Estimated by a model fitted to DFT

estimated HSE predicts that the S–vacancy pair moving on the C sublattice in 3C-SiC (charge state 0) has a migration barrier of 4.29 eV.